According to ML-r2SCAN+U, AlGa2O6Te (space group R3) (remark: without LO-TO splitting) has a top zone-centre optical mode of 706 cm-1.
According to ML-DFT (r2SCAN), chrysoberyl (Al2BeO4) (remark: without LO-TO splitting) has a top zone-centre optical mode of 986 cm-1.
According to ML-r2SCAN+rVV10, Li2PaS3 (space group C2/m) (remark: without LO-TO splitting) has a top zone-centre optical mode of 351 cm-1.
At the ML-r2SCAN+rVV10 level, Cd4Se3Te (space group R3m) (remark: without LO-TO splitting) shows a top zone-centre optical mode of 192 cm-1.
At the ML-DFT (r2SCAN) level, RbBaOsPtClF6 (space group R-3m) (remark: without LO-TO splitting) shows a top zone-centre optical mode of 586 cm-1.
At the ML-DFT (r2SCAN) level, CsCa2(BiO3)F2 (space group R32) (remark: without LO-TO splitting) shows a top zone-centre optical mode of 589 cm-1.
At the ML-r2SCAN+rVV10 level, Cu3PaTe4 (space group P-43m) (remark: without LO-TO splitting) shows a top zone-centre optical mode of 182 cm-1.
According to ML-DFT (r2SCAN), Ba7Cr2Cu2Nb2O17 (space group Fm-3m) (remark: without LO-TO splitting) has a top zone-centre optical mode of 751 cm-1.
At the ML-r2SCAN+U level, Ba3WO6 (space group C2/c) (remark: without LO-TO splitting) shows a top zone-centre optical mode of 807 cm-1.
At the ML-DFT (r2SCAN) level, Cu2PtRb6 (space group Pn-3m) (remark: without LO-TO splitting) shows a top zone-centre optical mode of 171 cm-1.
According to ML-r2SCAN+U, CoFeN2O10Ti (space group Pnma) (remark: without LO-TO splitting) has a top zone-centre optical mode of 1417 cm-1.
According to ML-r2SCAN+rVV10, BaAg2SiTeSe3 (space group R-3) (remark: without LO-TO splitting) has a top zone-centre optical mode of 425 cm-1.